# Machine-learning estimates for real and hypothetical materials (not simulated directly)

When a crystalline TcCaN2 gate electrode on a-HfSiO4, interfacial oxygen 7 nm⁻² is calculated with ML-r²SCAN (remark: a learned potential made the glass), the unrelaxed work of adhesion is 2.18 J/m2.
When the (010) surface of Rb2MgO2 [Ibam] is calculated with ML-r²SCAN+rVV10, the ionization potential (IP) is 2.21 eV.
We ran ML-r²SCAN on tetragonal CaNiSb2 [P4/nmm, tetragonal] and found that its plasma energy is 4.59 eV.
We ran an ML model of a learned potential on Si-La-Mg-O-N glass (cation ratio Si:La:Mg = 49:28:23, N/(N+O) = 0.36) and found that its mass density is 4.14 g/cm3.
When hexagonal MgCd4Ge2Sb3As7 [P6_3mc, hexagonal] is calculated with ML-r²SCAN, the hole eff. mass is 0.43 mₑ.
When orthorhombic CsBaIr4As4 [Cccm, orthorhombic] is calculated with ML-r²SCAN, the plasma energy is 2.75 eV.
We ran ML-r²SCAN on LaHfAl2Ir2Rh2 [Cm] and found that its heat of formation is -0.96 eV per atom.
When a (1 0 0)-oriented surface of tetragonal Ti4PdZnCo10 [P4/mmm, tetragonal] is calculated with an ML model of the study of adsorption in HSE06 (starting from r²SCAN+rVV10's structures), the adsorption energy E_ads of O at the HSE06 level is -1.83 eV.
We ran ML-r²SCAN on a (1 0 2)-oriented surface of monoclinic La2NpTaN6 [P2_1/c, monoclinic] and found that its ionization potential (IP) is 4.20 eV.
When Ge at infinite dilution in hexagonal C [P6_3/mmc, hexagonal] is calculated with ML-r²SCAN+rVV10, the heat of solution ΔH_sol from the pure element is 6.00 eV.
We ran ML-r²SCAN with hybrid band edges on GaN covered by a-La0.6Ga0.4O1.5 (remark: a learned potential made the glass; this method failed a lab check) and found that its conduction band discontinuity (La0.6Ga0.4O1.5 relative to GaN) is 1.44 eV.
We ran ML-r²SCAN+rVV10 on monoclinic MgGeS3 [C2/m, monoclinic] (remark: without LO-TO splitting) and found that its highest-frequency Γ mode without LO–TO splitting is 446 cm⁻¹.
When SnWOx glass (Sn:W = 66:34) is calculated with ML-r²SCAN+rVV10 (remark: a learned potential made the glass), the Young's modulus E is 85 GPa.
We ran ML-r²SCAN on tetragonal BaMnIrGa2 [P4mm, tetragonal] and found that its predicted band-gap energy is 0.00 eV.
We ran ML-HSE06+SOC on the junction between Al0.6875Ga0.3125As0.875P0.125 and Al0.8125Ga0.1875As0.3125P0.6875, (110) orientation, at the in-plane lattice constant of GaAs (remark: this method failed a lab check) and found that its band offset CBM(Al0.8125Ga0.1875As0.3125P0.6875) − CBM(Al0.6875Ga0.3125As0.875P0.125) is -0.23 eV.
We ran ML-r²SCAN on a (10-11)-oriented surface of trigonal Mg2Zn4Se3O3 [P31m, trigonal] and found that its ionization potential (IP) is 5.75 eV.
When the P-3m1 MgBr2(0001)/Ibam SiS2(100) interface is calculated with ML-r²SCAN+rVV10 (remark: this method failed a lab check), the W_sep is 0.13 J/m2.
We ran ML-r²SCAN+rVV10 on amorphous Se14P19Al67 (remark: a learned potential made the glass) and found that its Young's modulus E is 73 GPa.
We ran ML-r²SCAN on monoclinic Y21Ti14Bi2As12 [C2/m, monoclinic] and found that its shear modulus is 51 GPa.
When Fd-3m HfMo2(100) on Fddd Ag2SO4(001) is calculated with ML-r²SCAN+rVV10 with HSE06 band edges (remark: this method failed a lab check), the n-type Schottky barrier is 0.78 eV.
We ran ML-r²SCAN on orthorhombic TaNb6V [Cmmm, orthorhombic] and found that its plasma energy is 5.25 eV.
We ran ML-r²SCAN on trigonal CaYIO6 [P-31c, trigonal] and found that its optical dielectric constant is 3.34.
When Pm-3m NiAl(110) on P-6m2 ZrTe(10-11) is calculated with ML-r²SCAN+rVV10 (remark: this method failed a lab check), the W_sep is 2.32 J/m2.
We ran ML-r²SCAN on ErMn2Ge2C [P4/mmm] (remark: 4f levels left out) and found that its predicted band-gap energy is 0.00 eV.